ML-DFT-HSE06 predicts that Al2ZnAs2S [#31] has an estimated band-gap energy of 2.36 eV.

ML-DFT-HSE06 predicts that C7H10CuN2O6 [#2] has an estimated band-gap energy of 3.93 eV.

ML-HSEsol gives C7H8IN [#19] an estimated band-gap energy of 4.06 eV.

ML-DFT-HSE06 predicts that InCdAgSe3 [#20] has an estimated band-gap energy of 1.05 eV.

ML-HSEsol gives Be16Zn16SeTe31 [#44] an estimated band-gap energy of 2.56 eV.

ML-DFT-HSE06 predicts that RbIn3Cr2O14H6 [#166] has an estimated band-gap energy of 4.13 eV.

ML-DFT-HSE06 predicts that Ga2Ca3Si3 [#63] has an estimated band-gap energy of 0.00 eV.

ML-HSE06 with spin-orbit coupling gives Ho2S3 [#227] (remark: 4f levels left out) an estimated band-gap energy of 2.62 eV.

ML-DFT-HSE06 gives TaMgPrSrO6 [#216] (remark: 4f levels left out) an estimated band-gap energy of 5.28 eV.

ML-DFT-HSE06 gives Mg8Sr3BaN8 [#10] an estimated band-gap energy of 2.50 eV.

ML-DFT-HSE06 gives Sn8NaRbTa6 [#205] an estimated band-gap energy of 0.12 eV.

ML-DFT-HSE06 predicts that HfKCsO3 [#63] has an estimated band-gap energy of 5.15 eV.